ML estimates for materials that may not exist (not simulated directly):

crystal	symmetry	method	r2SCAN gap without the coupling [eV]
S4 Sr1 Y2	Cmcm	ML-DFT-r2SCAN	1.71
Bi1 Cr1 Ga1 O6	P1	ML-DFT-r2SCAN	1.16
Be1 Li2 O4	I4$_1$/a	ML-DFT-r2SCAN	3.30
Ca2 O1 Se1	R$\bar{3}$m	ML-DFT-r2SCAN	2.73
K2HgBr2Cl	Cmc21	ML-DFT-r2SCAN	2.07
Ga2 O6 Se1	P4$_2$/mnm	ML-DFT-r2SCAN	1.20
Cl6 Hg1 Tl4	P4/mnc	ML-DFT-r2SCAN	2.30
O6 Pb1 S2	P4$_2$/nbc	ML-DFT-r2SCAN	4.60
AlOF	P41212	ML-DFT-r2SCAN	6.12
Al6 Ba2 Mg1 Na6 O15	C2/c	ML-DFT-r2SCAN	4.58
Bi7AlSi8O28	C2	ML-DFT-r2SCAN	3.40
H8 O4 Si12	P2/m	ML-DFT-r2SCAN	1.75
Fe2 Li3 O6 Sb1	C2/m	ML-DFT-r2SCAN	1.30
CdGa2Se2S2	C2	ML-DFT-r2SCAN	2.17
Cl6 In2 Sn1 Sr1	R3	ML-DFT-r2SCAN	3.23
MgB$_2$O$_4$ (magnesium metaborate)	P2$_1$3	ML-DFT-r2SCAN	7.10
Na1 Rb1 S1 Se1	P3m1	ML-DFT-r2SCAN	1.23
HfBr4	P2/c	ML-DFT-r2SCAN	3.48
Ba6PN2I3	C2/m	ML-DFT-r2SCAN	1.42
Rb6NaLiPb4O12	P-1	ML-DFT-r2SCAN	1.72
Bi4Mg(As2O7)4	P1	ML-DFT-r2SCAN	1.42
Ni1 Rb1 S4 Sb1	I4/mcm	ML-DFT-r2SCAN	1.21
F12 O1 Rb2 Zr3	R$\bar{3}$m	ML-DFT-r2SCAN	6.29
N4 Na8 Sn1	Fd$\bar{3}$m	ML-DFT-r2SCAN	0.92
B1 Ga9 H16 N1 Se1	Cc	ML-DFT-r2SCAN	2.64
As1 Cs1 S3 Zn1	P2$_1$/c	ML-DFT-r2SCAN	2.69
C14H15NO3S	P21	ML-DFT-r2SCAN	3.63
Ca1 F6 Na1 Rh1	P312	ML-DFT-r2SCAN	2.80
F5 K1 Po1	Pbcm	ML-DFT-r2SCAN	5.46
Ba4Ca6Mg5Pd5O25	P63	ML-DFT-r2SCAN	1.99
C13H14As2	P-1	ML-DFT-r2SCAN	3.67
Ra3SrSi2Te3O14	P-3m1	ML-DFT-r2SCAN	3.19